| Formula | Symmetry | Case | Method | Diffusion energy barrier [eV] |
|---|---|---|---|---|
| lutetium oxide | No. 206 | lutetium diffusion via vacancies, ion charge: 3, path: the easiest | ML-HSE06 on a learned potential's paths | 2.46 |